hexagonal Nb2InAsS2 in P-6m2 by ML-r2SCAN+rVV10 => average volume per atom 20 Å³/atom
monoclinic Si2CO6 in P21/c, neutral point defect V_C, C-rich growth conditions by ML-r2SCAN+rVV10 => unrelaxed defect formation energy 12 eV
Nd3AlCu12Pd8Au4 in C2/m by ML-DFT (r2SCAN) => CIE 1976 lightness 80
Ce2MnN3 in Immm by ML-DFT (r2SCAN) => ρλ 39 ×10⁻¹⁶ Ω m²
orthorhombic V-Ni-Ru-Ir compound VNiRuIr in Pmmm by ML-DFT (r2SCAN) => ε″ (interband, 0.75 eV) 64
non-crystalline 66SnO2·34CaO by ML-r2SCAN+rVV10 (remark: a learned potential made the glass) => average cation coordination number 5.9
triclinic C16H20SrO12P2 in P-1 by ML-r2SCAN+rVV10 => electron density-of-states effective mass 6 m0
rhombohedral ThCaB4C2 in R-3m by ML-DFT (PBEsol) => mass per unit volume 6.2 g/cm^3
orthorhombic cesium manganese tin selenide (Cs2MnSnSe4) in Fddd, point defect Sn_Mn, under the most favorable growth conditions for the defect by ML-r2SCAN+rVV10 with HSE06 band edges (remark: further charges may be stable) => formation energy (charge +2, Fermi level at VBM) -0.6 eV
orthorhombic InAl3Ba5Te3As3 in Ima2 by ML-r2SCAN+rVV10 => predicted Eg^SOC 0.0 eV
monoclinic C6I9NO5S in P21 by ML-r2SCAN+rVV10 shifted to the HSE06 gap => ideal solar cell efficiency for a 0.5 μm thick absorber with direct absorption only 4 %
orthorhombic Sc-Pt-Ga compound Sc8PtGa2 in Immm by ML-DFT (r2SCAN) => average volume per atom 21 Å³/atom
Cs2PdI2F2 in Pmm2 by ML-r2SCAN+rVV10 => E_coh 3.3 eV per atom
rhombohedral calcium rhodium phosphide (Ca2Rh3P) in R-3m by ML-DFT (r2SCAN) => ε″ (interband, 5 eV) 5.9
tetragonal Ta-Ni-Sn compound Ta4Ni5Sn5 in I-4 by ML-DFT (r2SCAN) => energy spacing of the two uppermost valence bands 0.01 eV
non-crystalline Si0.78In0.22O1.398N0.328 by ML-r2SCAN with HSE06's shift (remark: a learned potential made the glass; this method failed a lab check) => optical constant n at 633 nm 1.71
tetragonal V-Pt-Zn compound VPtZn2 in P4mm by ML-DFT (r2SCAN) => ε″ (interband, 1.25 eV) 30
tetragonal Pt7InSb2Zn2 in I4/mmm by ML-DFT (r2SCAN) => DOS at EF with SOC 0.38 per eV per atom
tetragonal calcium neodymium oxide (Ca21Nd6O26) in I4/mmm by ML-DFT (r2SCAN) (remark: 4f moments left out) => magnetic moment 0.00 μ_B/atom
orthorhombic LaRaAsO in Pmc21 by ML-r2SCAN+rVV10 => B 40 GPa
Pm-3m PrCd(110) on P-62m SrP(10-10) by ML-r2SCAN+rVV10 with HSE06 band edges (remark: this method failed a lab check; 4f levels left out) => Schottky barrier to the valence band 0.9 eV
orthorhombic Nd3Si2S4 in Immm by ML-DFT (r2SCAN) => optical dielectric constant (imaginary part, 633 nm) 6
monoclinic LaSr2SbO6 in P21/c by ML-hybrid DFT (HSE06) => predicted minimum direct band gap 5.8 eV
triclinic C6H7N2NaO6 in P-1 by ML-r2SCAN+SOC => spin-splitting coefficient αVB 0.000 eV Å
Ti5ZrSb6 in C2/m by ML-DFT (r2SCAN) => ΘD 335 K
monoclinic calcium nickel iron fluoride (CaNiFeF7) in Cc by ML-r2SCAN+U and HSE06 => electronic part of the polarisability (αel) 9 Å³ per formula unit
rhombohedral GaSi4C4N in R3m by ML-r2SCAN+SOC => r²SCAN energy gap with spin-orbit interaction 2.0 eV
orthorhombic AgCa7Sb24O48 in Cmmm by ML-DFT (r2SCAN) => Young's modulus 83 GPa
hexagonal Cr-Zn-Cu compound CrZn5Cu2 in P6/mmm by ML-DFT (r2SCAN) => B 108 GPa
tetragonal Sr2Sb2O5 in P42/m, temp. 300 K by ML-DFT (r2SCAN) => median mean free path Λ of thermal energy carriers 23 nm
Bi2Sb4O9 in C2/m by ML-DFT (r2SCAN) => magnetic moment 0.00 μ_B/atom
monoclinic La-Ga-Ag-Au compound LaGa9Ag2Au9 in P21/m by ML-DFT (r2SCAN) => reflectance (λ = 633 nm) 70 %